Output of a DFT surrogate for real and hypothetical materials (not calculations)

Ti3InZn4 (I-43d) | ML-r²SCAN | ωp: 2.39 eV
amorphous Ge33As26Se41 | ML-r2SCAN+D3 (remark: a learned potential made the glass) | formation energy per atom (ΔEf): -0.06 eV per atom
K2Mg9As6P2 (P3m1, trigonal), (0001) facet | ML-r²SCAN | ionization potential (IP): 1.74 eV
GaSb0.8125P0.1875–aluminum phosphide heterointerface on In0.9375Al0.0625As(001) | ML-HSE06 + SOC (remark: this method failed a lab check) | conduction band offset (second layer relative to the first layer): -0.41 eV
strontium diiodide (P-3m1, trigonal), (01-12) facet | ML-r2SCAN+rVV10 | surface formation energy: 0.22 J/m^2
LaAuPb4 (I422, tetragonal) | ML-r²SCAN | estimated energy gap: 0.00 eV
KTl(SeH)2 (I4/m, tetragonal) | ML-r2SCAN+rVV10 | ΔHf: -0.53 eV per atom
ScNi3Mo5N10 (P4/m, tetragonal), (130) facet | ML-r²SCAN | surface formation energy: 1.78 J/m^2
CaPdInH2 (P63/mmc, hexagonal) | ML-r²SCAN | ΔHf: -0.51 eV per atom
RbO(013) covered by aluminum arsenide (110) | ML-r2SCAN+rVV10 with HSE06 band edges | valence band offset (film relative to the substrate): -0.77 eV
In2GeS5 (Imm2, orthorhombic), (010) facet | ML-r²SCAN | ionization potential (IP): 6.63 eV
MnAu4As (C2/m, monoclinic) | ML-r²SCAN | ΔHf: -0.07 eV per atom
amorphous Zr47La28Ta15Ba10 oxide | ML-r²SCAN (remark: a learned potential made the glass) | static relative permittivity: 21.8
thallium(0001)/beryllium aluminate (100) (olivine type) | ML-r2SCAN+rVV10 (remark: this method failed a lab check) | interfacial cleavage energy: 0.95 J/m^2
BAl16N17 (Cmc21) | ML-HSE06 | estimated energy gap: 5.42 eV
Na2Ga2ThSi3O12 (I41/acd) | ML-r²SCAN | effective hole mass: 5.8 m₀
Ca2FeGe10 (Pbam, orthorhombic) | ML-r²SCAN | ΔHf: -0.14 eV per atom
Ga24Al7SbAs32 (P-43m, cubic) | ML-HSEsol | estimated energy gap: 0.61 eV
Hf2Ga on top of H-terminated diamond(001) | ML-r²SCAN | γ_int: 1.92 J/m^2
MoFe6Sb4 (I4mm, tetragonal), (112) facet | ML-r²SCAN | work function Φ: 4.43 eV
AgC4As3 (Ima2, orthorhombic), (010) facet | ML-r2SCAN+rVV10 | ionization potential (IP): 5.03 eV
K3LuSi2O7 (P63/mmc, hexagonal) | ML-r²SCAN | modulus of rigidity: 46.6 GPa
Nb5Se4(100) on a BeSb(100) (Pbca) substrate | ML-r2SCAN+rVV10 with HSE06 band edges (remark: this method failed a lab check) | Schottky barrier to the conduction band: 0.77 eV
a-SiYCaON (29.5 at.% Si, 6.7 at.% Y, 5.9 at.% Ca, 23.7 at.% O and 34.2 at.% N) | ML-r2SCAN with HSE06's shift (remark: a learned potential made the glass; this method failed a lab check) | estimated Tauc-plot optical bandgap: 4.56 eV
Ba6Ca10Ga3Fe6Ni9 (Cm, monoclinic) | ML-r²SCAN | estimated energy gap: 0.00 eV
Te3As4 (I-43d, cubic) | ML-HSE06 | high-frequency dielectric constant ε∞: 17.5
bilayer of Ca2N | ML-r2SCAN+rVV10 (remark: this method failed a lab check) | reversible work of separation per unit interface area: 0.504 J/m^2
CaIn2As2 (R-3m, rhombohedral), (0001) facet, from the bulk band edges | ML-r2SCAN+rVV10 | ionization potential (IP): 4.22 eV
Pd8As2Te (C2/m, monoclinic), (110) facet | ML-r²SCAN | work function Φ: 4.74 eV
Cu3Ir7 (C2/c, monoclinic) | ML-r2SCAN+U | ΔHf: 0.03 eV per atom
amorphous Co69Zr16Ti9Si6 oxide | ML-r2SCAN+rVV10 (remark: a learned potential made the glass) | modulus of elasticity in tension: 111 GPa
ruthenium dioxide (110) grown on copper indium telluride (110), lattice match 2 | ML-r2SCAN+rVV10 (remark: this method failed a lab check) | work of separation (WoS): 0.97 J/m^2